Surrogate-model predictions

Calculations on Cu<sub>2</sub>HgSiS<sub>4</sub> (110) (Pmn2<sub>1</sub>) covered by YVO<sub>4</sub> (110) (I4<sub>1</sub>/amd) with ML-r2SCAN+rVV10 yield a work of separation of 0.53 J/m².
Calculations on KNbO<sub>3</sub> (100) (Amm2) covered by NbN (10-12) (P-6m2) with ML-r2SCAN+rVV10 (remark: this method failed a lab check: work of separation) yield a work of separation of 1.78 J/m².
Calculations on Ta (111) (Im-3m) covered by NbIr (110) (P4/mmm) with ML-r2SCAN+rVV10 yield a work of separation of 5.42 J/m².
With ML-r2SCAN+rVV10, we obtain for MgPd (110) (Pm-3m) covered by Zr<sub>5</sub>Ge<sub>3</sub> (10-10) (P6<sub>3</sub>/mcm) a work of separation of 3.01 J/m².
Calculations on SnO (001) (P4/nmm) covered by Ca<sub>4</sub>Al<sub>6</sub>O<sub>13</sub> (100) (I-43m) with ML-r2SCAN+rVV10 yield a work of separation of 0.31 J/m².
Calculations on TiAl (101) on RuB<sub>2</sub> (110) with ML-r2SCAN+rVV10 (remark: this method has passed no lab check, and failed one on pairs that react) yield a work of separation of 4.3 J/m².
With ML-r2SCAN+rVV10, we obtain for Nb<sub>5</sub>Te<sub>4</sub> (100) (I4/m) covered by LuIr<sub>2</sub> (110) (Fd-3m) a work of separation of 1.65 J/m².
With ML-r2SCAN+rVV10, we obtain for Ba<sub>3</sub>Nb<sub>2</sub>O<sub>8</sub> (01-12) (R-3m) covered by GdScO<sub>3</sub> (001) (Pnma) a work of separation of 1.55 J/m².
Calculations on AlN (10-10) (P6<sub>3</sub>mc) covered by GeO<sub>2</sub> (01-11) (P3<sub>1</sub>21) with ML-r2SCAN+rVV10 yield a work of separation of 1.71 J/m².
With ML-r2SCAN+rVV10, we obtain for V (100) (Im-3m) covered by Ir<sub>2</sub>Si (001) (Pnma) a work of separation of 5.56 J/m².
Calculations on V (110) on MgO (110) with ML-r2SCAN+rVV10 (remark: this method failed a lab check: a work of adhesion's change between two substrates) yield a work of separation of 2.86 J/m².
With ML-r2SCAN+rVV10, we obtain for YMg (100) (Pm-3m) covered by Ga (100) (Cmce) a work of separation of 2.7 J/m².